Estimated by a model fitted to DFT

Task: estimate the estimated r2SCAN+rVV10 result for NiGe(001) (Pnma) covered by Bi3Se4(0001) (R-3m).
Answer: work of separation (WoS) 1.2 J/m²

Task: estimate the estimated r2SCAN+rVV10 result for ZrN(001) covered by Ti(0001) (remark: this method has passed no lab check, and failed one on pairs that react).
Answer: interfacial cleavage energy 3.4 J/m²

Task: estimate the estimated r2SCAN+rVV10 result for C2/m Pt3Si(110) on I41/amd YSi2(001).
Answer: work of separation (WoS) 3.7 J/m²

Task: estimate the estimated r2SCAN+rVV10 result for SrMg(110) (Pm-3m) covered by NiSb(10-11) (P63/mmc).
Answer: work of separation (WoS) 2 J/m²